Approximate values from a learned model for possibly hypothetical materials (not simulated directly)

When tetragonal SrIn2Ga2 (space group I4/mmm) is calculated with ML-r2SCAN, the imaginary part of the dielectric function at 633 nm is 29.1.

We ran ML-r2SCAN on hexagonal Y6CuSb2 (space group P-62m) and found that its imaginary part of the dielectric function at 633 nm is 12.5.